Task: estimate the ML-r²SCAN+U result for the (Nd_O + O_Nd) defect complex in Nd$_{2}$NiMnO$_{6}$ in C2/m (charge: 0).
Answer: antisite pair formation energy (nearby sites) 10.39 eV

Task: estimate the ML-r2SCAN meta-GGA result for the (Rh_Sb + Sb_Rh) defect complex in RhSbSe in P2$_{1}$3 (charge: 0).
Answer: antisite pair formation energy (nearby sites) 4.69 eV

Q: What does ML-r2SCAN meta-GGA give for the (Pd_Ru + Ru_Pd) defect complex in HfRuPdCu in Pmmm (charge: 0)?
A: The antisite pair formation energy (nearby sites) is -0.14 eV.

Task: estimate the ML-r²SCAN+rVV10 result for the (Cs_P + P_Cs) defect complex in Cs$_{3}$P$_{7}$ in P4$_{1}$ (charge: 0).
Answer: antisite pair formation energy (nearby sites) 2.62 eV

Task: estimate the ML-r2SCAN meta-GGA result for the (Mo_Pd + Pd_Mo) defect complex in MoPdP$_{8}$ in P$\bar{3}$1c (charge: 0).
Answer: antisite pair formation energy (nearby sites) 3.10 eV

Q: What does ML-r2SCAN meta-GGA give for Nb and Ti on each other's sites in Ti3NbN in Pm-3m (charge: 0)?
A: The antisite pair formation energy (nearby sites) is 0.69 eV.

Task: estimate the ML-r²SCAN+rVV10 result for the (Nb_Cu + Cu_Nb) defect complex in Cu$_{6}$TaNbSe$_{8}$ in F$\bar{4}$3m (charge: 0).
Answer: antisite pair formation energy (nearby sites) 3.72 eV

Task: estimate the ML-r2SCAN meta-GGA result for the (Ta_B + B_Ta) defect complex in Ta$_{24}$SiSn$_{7}$B$_{14}$N$_{2}$ in C2 (charge: 0).
Answer: antisite pair formation energy (nearby sites) 4.38 eV

Task: estimate the ML-r²SCAN+rVV10 result for P and Se on each other's sites in Mg2P2Se6 in R-3 (charge: 0).
Answer: antisite pair formation energy (nearby sites) 3.55 eV

Q: What does ML-r2SCAN meta-GGA give for Sn and Ru on each other's sites in HfRuSn in P-62m (charge: 0)?
A: The antisite pair formation energy (nearby sites) is 1.90 eV.

Q: What does ML-r²SCAN+rVV10 give for the (Ho_Te + Te_Ho) defect complex in HoTe$_{3}$ in Cmcm (charge: 0)?
A: The antisite pair formation energy (nearby sites) is 2.08 eV.

Task: estimate the ML-r2SCAN meta-GGA result for the (Hg_N + N_Hg) defect complex in HgNO$_{2}$ in P2$_{1}$/c (charge: 0).
Answer: antisite pair formation energy (nearby sites) 2.55 eV